Estimated by a model fitted to DFT

Calculations on Be_Zr–V_Hf in monoclinic ordered Hf0.5Zr0.5O2 (space group Pc) (ordered alloy) with ML-estimated HSE06 (remark: shallow levels aren't counted) yield a transition level above valence band (-4/-6) of 2.43 eV.

With ML-estimated HSE06, we obtain for C on O's site next to N on O's site in alpha-quartz GeO2 (space group P3121) (remark: shallow levels aren't counted) a transition level above valence band (0/-1) of 4.31 eV.

Calculations on B_W–Ga_S in tungstenite (tungsten disulphide) (space group P6_3/mmc) with ML-estimated HSE06 (remark: shallow levels aren't counted) yield a transition level above valence band (+1/0) of 0.22 eV.

Calculations on Ge on Mg's site next to N on O's site in MgO (space group Fm-3m) with ML-HSE06 (remark: shallow levels aren't counted) yield a transition level above valence band (+2/+1) of 0.68 eV.

With surrogate HSE06, we obtain for Fe_Al–Sc_Al in wurtzite aluminum nitride (remark: shallow levels aren't counted) a transition level above valence band (+1/0) of 0.49 eV.

With ML-HSE06, we obtain for Te_O–Li_i in alpha-quartz silicon dioxide (space group P3_221) (remark: shallow levels aren't counted) a transition level above valence band (+3/+2) of 0.2 eV.

With ML-predicted HSE06, we obtain for Al_Ge–Re_Ge in diamond-cubic germanium (remark: shallow levels aren't counted) a transition level above valence band (+1/0) of 0.47 eV.

Calculations on Mg_Be–N_O in bromellite (beryllia) with ML-HSE06 (remark: shallow levels aren't counted) yield a transition level above valence band (0/-1) of 3.05 eV.

With ML-predicted HSE06, we obtain for Mg_Zr–O_i in monoclinic zirconium dioxide (space group P2_1/c) (remark: shallow levels aren't counted) a transition level above valence band (0/-2) of 1.75 eV.

Calculations on Cu_Ga–O_i in wurtzite gallium(III) nitride (space group P6_3mc) with ML-estimated HSE06 (remark: shallow levels aren't counted) yield a transition level above valence band (0/-1) of 1.18 eV.

Calculations on Si_C–Sn_C in cubic carbon (space group Fd-3m) with ML-predicted HSE06 (remark: shallow levels aren't counted) yield a transition level above valence band (+1/0) of 1.18 eV.

Calculations on Ba_Hf–N_i in monoclinic hafnia with ML-predicted HSE06 (remark: shallow levels aren't counted) yield a transition level above valence band (0/-1) of 2.4 eV.

With ML-estimated HSE06, we obtain for Mo_Ga–Li_i in CuAu-type In0.5Ga0.5As (ordered alloy) (remark: shallow levels aren't counted) a transition level above valence band (+2/+1) of 0.17 eV.

Calculations on Ag on Si's site next to Bi on Si's site in diamond cubic Si (space group Fd-3m) with ML-estimated HSE06 (remark: shallow levels aren't counted) yield a transition level above valence band (0/-1) of 0.74 eV.

Calculations on Ti on Ce's site next to interstitial vanadium (V, which isn't a vacancy) in ceria (CeO2) (space group Fm-3m) with ML-estimated HSE06 (remark: shallow levels aren't counted) yield a transition level above valence band (+2/+1) of 2.51 eV.

Calculations on F_O–O_i in bixbyite indium(III) oxide (space group Ia-3) with estimated HSE06 (remark: shallow levels aren't counted) yield a transition level above valence band (+1/-1) of 1.63 eV.